These calculated values have been blurred a little, so none is exact

| Crystal | Space group | Case | Theory | Transition level for 0/-1 relative to the VBM [eV] |
|---|---|---|---|---|
| α-Al2O3 | R-3c | Mg on Al's site next to Zn on Al's site | approximate HSE06 | 0.88 |